Estimates, from a fitted model

Columns: ML-estimated resistivity [μΩ cm]; ML-estimated Debye temperature θ_D [K]; ML-estimated Youngs modulus [GPa]
Ta3Si, 100 283 275
Sn6Ni16B7, 36 344 169
Mn2.5Fe0.57Si0.5P0.43, 230 463 208
Ta3V, 34 252 159
Ir17Se15, 80 248 154
LuOs3P2, 140 298 244
Pd2.7Au1.3, 9 233 125
Sc13Si4, 150 423 117